{"compound": "monoclinic Ta2Ca2O7", "space_group": "P21", "method": "ML-r²SCAN", "E_f [eV per atom]": -3.34}
{"compound": "orthorhombic AlBa3O3NHF", "space_group": "Cmce", "method": "ML-r2SCAN+rVV10", "E_f [eV per atom]": -2.71}
{"compound": "triclinic In3Ba4O9", "space_group": "P1", "method": "ML-r²SCAN", "E_f [eV per atom]": -2.30}
{"compound": "tetragonal BiSc8", "space_group": "P4/nmm", "method": "ML-r²SCAN", "E_f [eV per atom]": -0.15}
{"compound": "Li2Sn4O9", "space_group": "Pna21", "method": "ML-r²SCAN", "E_f [eV per atom]": -1.91}
{"compound": "rhombohedral NiRu2Y4", "space_group": "R-3m", "method": "ML-r²SCAN", "E_f [eV per atom]": -0.31}
{"compound": "tetragonal SrK2Te", "space_group": "P4/m", "method": "ML-r2SCAN+rVV10", "E_f [eV per atom]": -0.87}
{"compound": "KLi3GeO4", "space_group": "P-1", "method": "ML-r²SCAN", "E_f [eV per atom]": -2.10}